Estimates, from a fitted model

# ML-estimated band gap [electron volts]; ML-estimated enthalpy of formation [eV per atom]; ML-estimated hardness H [GPa]; ML-estimated thermal conductivity [W/(cm K)]; ML-estimated volume per atom [Å³]
AlBi0.8F0.2Se3: 1.20 -0.77 1.6 0.0063 26.3
NiO0.5S0.5 (space group Fm-3m): 1.24 -0.8 2.9 0.11 11.58
BaS0.94O0.06 (space group Fm-3m): 3.63 -2.4 2.0 0.029 31.9
LaS0.4Se0.6F (space group P4/nmm): 2.66 -3.4 3.9 0.026 20.3
K2Na0.06Li0.94GaAs2: 1.27 -0.66 2.6 0.015 25.1
Gd4Si3O12: 6.62 -3.6 8 0.030 12.41
Na1.9Cu0.1SrSnS4: 2.73 -1.3 1.8 0.011 24.1
Hg3AsSe4Br0.85F0.15: 2.10 -0.31 0.9 0.0034 26.8
Sr3SSe2 (space group P-3m1): 3.85 -2.4 2.1 0.051 29.2
SrCa2Sb2: 1.68 -1.2 2.0 0.030 35.5
KBr0.75Cl0.25: 7.27 -2.1 0.078 0.029 34.8
Cs2Se (space group Pbcm): 3.25 -1.3 0.42 0.0071 44.2
Ba2Mg0.9Zn0.1Na2Se2O2: 3.16 -2.2 2.7 0.013 21.8
As1.2P0.8O3: 4.53 -1.8 2.4 0.026 15.27
Ba2SrWO6: 3.65 -3.0 5.9 0.016 15.76
FeCoMo3O8 (space group P63mc): 1.10 -1.8 7.2 0.044 10.97
La0.75Nd0.25P: 0.47 -1.7 4.9 0.021 26.5
Ba3FeBrO4 (space group Pnma): 2.47 -2.7 3.4 0.020 20.6
LaAg0.92Cu0.08SO: 2.65 -2.2 2.8 0.015 18.49
YbSbS4: 1.49 -1.0 2.2 0.016 23.4
Ca0.15Cd0.85BiClO2: 3.13 -1.5 2.0 0.011 18.90
LiInMo3O8: 1.43 -2.1 9 0.046 11.20
Ga2SnTe5: 0.75 -0.39 1.9 0.014 32.4
Sr4Ti2CoN6: 1.24 -1.2 7.7 0.021 16.00
Mn3Nb2O8: 2.70 -2.5 6.7 0.027 11.61
Pr0.83Y0.17H3: 2.22 -0.61 5.2 0.032 10.85
Ba4SbAsO: 0.93 -1.7 2.2 0.0074 34.0
Tb2GeB1.8N0.2O8: 5.32 -3.0 11 0.030 11.11
Ba0.13Ge0.87Te: 0.63 -0.38 1.4 0.009 29.0
TlSi2BiS7: 1.86 -0.58 1.6 0.0065 24.4
Ga0.3As1.7Te0.006: 1.01 -0.11 3.8 0.029 23.6
Si3AgBr13: 3.71 -0.9 0.74 0.0052 33.3